# Predictions of a model fitted to DFT for real and hypothetical materials

| formula | theory | density [g/cm³] |
|---|---|---|
| amorphous Si–Al–Ti–O–N (25.8 at.% Si, 9.1 at.% Al, 1.5 at.% Ti, 54.8 at.% O and 8.9 at.% N) | an ML model of a learned potential | 2.5 |
| amorphous Sb3Se7 | an ML model of a learned potential | 5.1 |
| amorphous Y–Si–Ti–O–N (21.1 at.% Y, 13.8 at.% Si, 3.5 at.% Ti, 52.4 at.% O and 9.2 at.% N) | an ML model of a learned potential | 4.2 |
| amorphous Si55Cr34Sr11 oxynitride with 19% N | an ML model of a learned potential | 3.2 |
| amorphous SiSeS (atomic ratio Si:Se:S = 30:9:61) | an ML model of a learned potential | 1.9 |
| amorphous Ge12Ga12Te60Se16 | an ML model of a learned potential | 5.2 |
| amorphous As21Ga14Te42S23 | an ML model of a learned potential | 4.8 |
| amorphous GaGeAsSe (atomic ratio Ga:Ge:As:Se = 12:11:15:62) | an ML model of a learned potential | 4.3 |
| amorphous Ga11As12S77 | an ML model of a learned potential | 2.6 |
| amorphous Sr18.1Ti15.7Si5.5O60.6 | an ML model of a learned potential | 4.1 |
| amorphous Si19.1Ti7.8Ta5.5O67.6 | an ML model of a learned potential | 3.3 |
| amorphous GeSbSe (atomic ratio Ge:Sb:Se = 63:11:26) | an ML model of a learned potential | 4.9 |
| amorphous Si23.9Sc5.5Ti4.2Mg1O65.4 | an ML model of a learned potential | 2.5 |
| amorphous GeAsSbSe (atomic ratio Ge:As:Sb:Se = 8:14:11:67) | an ML model of a learned potential | 4.4 |
| amorphous SiSbSe (atomic ratio Si:Sb:Se = 10:23:67) | an ML model of a learned potential | 4.5 |
| amorphous SiAsS (atomic ratio Si:As:S = 5:5:90) | an ML model of a learned potential | 2.0 |